# Surrogate-model predictions for materials that may not exist

1. ZrPd₃/Si(100), with interfacial In: ML-r2SCAN with HSE06 band edges (remark: this method failed a lab check) Schottky barrier to the conduction band 0.55 eV